Provenance: each value below was estimated by a machine-learned model emulating the named method, and none was calculated or measured. Some random noise has been added.

Turning to a pair made of an interstitial titanium atom and an interstitial titanium atom in zinc telluride, the estimated HSE binding energy (positive if they attract) (between neutral defects) amounts to 0.63 eV.
Q: What is the estimated HSE pair binding energy for neutral defects (positive means attraction) for the S–N complex (S$_{C}$–N$_{i}$) in 4H-carborundum? A: 2.19 eV.
Estimated binding energy (positive if they attract) (between neutral defects) for carbon replacing hafnium paired with the oxygen vacancy in HfO2 (hafnium oxide) (Pca2_1) (estimated HSE): 0.2 eV.
Estimated HSE defect binding energy (pair and separate parts all uncharged, positive means bound) for the nearest-neighbour configuration of Ca at a site normally held by Mo and substitutional C on the Se site in single-layer MoSe2: 1.1 eV.
Applied to a vacancy–Li defect pair (V_Cu–Li_i) in cuprite (copper(I) oxide), estimated HSE gives the binding energy Eb (positive if bound) for neutral defects as about 3.3 eV.
Note that the estimated HSE binding energy for the nearest-neighbour pair of an added Mo atom on top of the layer and a single Fe adatom in single-layer MoSe2 (remark: all defects neutral) is 2.3 eV.
When a defect pair of the Ga vacancy and an interstitial vanadium atom in GaSb is treated with estimated HSE, the binding energy Eb (energy released on pairing) for neutral defects is 2.92 eV.
Going by estimated HSE, the E_bind (positive = bound) for neutral pair from neutral constituents for a Cl–Be defect pair (Cl_i–Be_Zr) in zircon (ZrSiO4) should be 4.8 eV.
The estimated HSE result for the pairing energy (neutral defects, positive = bound) of P replacing Se neighboring an interstitial Fe atom in cubic ZnSe is 2.4 eV.
The estimated HSE data give the binding energy (positive if they attract) (between neutral defects) for a vacancy of La next to W on Al's site in rhombohedral LaAlO3 (R-3c) as about 2.4 eV.
In estimated HSE, the complex binding energy (neutral pair from neutral constituents, positive = bound) associated with the (Ba_Si–Be_Si) defect complex in 4H-SiC is 0.9 eV.
For reference, the estimated HSE binding energy (positive if they attract) (between neutral defects) for the Al–Cu complex (Al_N–Cu_i) in sinoite (Si2N2O) is 3.98 eV.
Using estimated HSE, we find that the pairing energy (neutral pair from neutral constituents, positive means attraction) for a Sb-on-W substitution paired with a W-site vacancy (SbW–VW) in 2H-WSe2 is 0.8 eV.
Estimated HSE puts the binding energy (separated minus paired, all defects neutral) for single-layer WS2 with the Zn adatom sitting right next to P occupying one S site at 2.41 eV.
For a Li–Pd defect pair (Li_Si–Pdᵢ) in β-Si₃N₄ (P6₃/m), the binding energy (positive if they attract) (between neutral defects) at the estimated HSE level of theory is 5.39 eV.
Our estimated HSE estimate of the binding energy E_b (neutral defects, positive = bound) for a defect pair of interstitial Ru and interstitial Mn in rhombohedral LaAlO3 (R-3c) is 2.15 eV.
Entry for the sodium–oxygen complex (Naᵢ–Oᵢ) in rhombohedral lanthanum aluminium oxide (R3̄c): estimated HSE pairing energy (positive means attraction) for neutral pair from neutral constituents = 2.66 eV.
The association energy (isolated defects minus complex) for neutral pair from neutral constituents obtained with estimated HSE for the chlorine–ruthenium complex (Cl_O–Ruᵢ) in B4 ZnO is about -0.1 eV.
